formula; symmetry; method; E_coh (SOC) [eV atom⁻¹]
Ir2SbP2; C2/m; ML-DFT-r2SCAN; 4.9
AlInRh2O6; Pmn21; ML-DFT-r2SCAN; 5.1
Sc8Se5P; #82; ML-DFT-r2SCAN; 4.9
ordered WTe0.5Se1.5; #156; ML-r²SCAN+rVV10; 4.8
Mg9Ga3Ge2Bi4Rh18; #99; ML-DFT-r2SCAN; 4.2
BaTiPt2In; #119; ML-DFT-r2SCAN; 4.7
LaK2Bi2; #63; ML-r²SCAN+rVV10; 2.7
Ba6PS2I3; #12; ML-r²SCAN+rVV10; 4.2
TiAuPt6; #123; ML-DFT-r2SCAN; 5.4
Rb2Li3ZrAu3Br17; #15; ML-r²SCAN+rVV10; 2.9
Lu2AlTe4; C2/m; ML-r²SCAN+rVV10; 4.2
Cl8Si3SeTe3; #166; ML-r²SCAN+rVV10; 3.2
ZrCuCd2; #139; ML-DFT-r2SCAN; 3.0
BaSrFe8As6Se6; P3m1; ML-DFT-r2SCAN; 3.8
PdAu6In; #38; ML-DFT-r2SCAN; 3.6
GaIrPdAu2; P4/nmm; ML-DFT-r2SCAN; 4.2